# ML estimates for known or invented materials

crystal, space group, functional, index of refraction n for 589 nm light
Ge7H7CN4, Pca21, ML-r²SCAN+rVV10 shifted to the HSE06 gap, 2.27
CaBr7, P-1, ML-r²SCAN+rVV10 shifted to the HSE06 gap, 2.43
ordered Cs0.5K0.5AuSe, Amm2, ML-r²SCAN+rVV10 shifted to the HSE06 gap, 2.37
Ag2CoGaSe4, I-4, ML-r²SCAN+rVV10 shifted to the HSE06 gap, 3.33
Cs3Zn2NiF9, Pna21, ML-r²SCAN+U shifted to the HSE06 gap, 1.55
LaBi3S6, P21/m, ML-r²SCAN shifted to the HSE06 gap+SOC, 3.96
Cs2NaFe3F12, P21/m, ML-r²SCAN shifted to the HSE06 gap, 1.53
La6AgIn3Se14, P3, ML-r²SCAN+rVV10 shifted to the HSE06 gap, 3.04